Estimated by a model fitted to DFT

ML-r2SCAN+rVV10 run on orthorhombic BaCl2(001)/cubic KH(100) interface finished: work of separation (WoS) = 0.36 J/m^2
ML-r2SCAN+rVV10 run on trigonal Ta2C(10-10)/tetragonal TaMoN(001) interface finished: work of separation (WoS) = 3.67 J/m^2
ML-r2SCAN+rVV10 run on R-3 Mo3Te4(10-11) on Fd-3m LaNi2(100) finished: work of separation (WoS) = 2.26 J/m^2
ML-r2SCAN+rVV10 run on tetragonal Cr5B3(001)/cubic Pd(100) interface finished: work of separation (WoS) = 5.45 J/m^2